Surrogate-model predictions

At the ML-predicted r²SCAN+rVV10 level, C2/m As2Te3(100) on Pnma GeSe(100) shows a work per unit area to separate the interface into two free surfaces of 0.23 J m⁻².